Crystal	Space group	Functional	Second-order elastic constant C$_{44}$ [GPa]
NiMnS$_{2}$	P$\bar{4}$m2	ML-r2SCAN+rVV10	14
PtBi$_{4}$	R$\bar{3}$m	ML-r2SCAN+rVV10	12
Ac$_{2}$Mg$_{3}$Sc$_{4}$S$_{4}$O$_{8}$	P$\bar{3}$m1	ML-r²SCAN	58
Ra$_{2}$TiTeO$_{6}$	P2$_{1}$/c	ML-r²SCAN	52
Ca$_{2}$Pd$_{6}$P	C2/m	ML-r²SCAN	32
Ce$_{3}$Zn$_{2}$P$_{9}$Au	P$\bar{6}$2m	ML-r²SCAN	45
V7Al12	P-1	ML-r²SCAN	97
HfZrNiAg	P4mm	ML-r²SCAN	68
Mn$_{2}$Co$_{2}$Ni$_{2}$InAl	P$\bar{4}$m2	ML-r²SCAN	128
CdSnSbAs	I2$_{1}$2$_{1}$2$_{1}$	ML-r2SCAN+rVV10	30
TbSc$_{7}$P$_{8}$S$_{32}$	P3	ML-r²SCAN	16
Sr$_{7}$TePt$_{5}$O$_{20}$	P312	ML-r²SCAN	34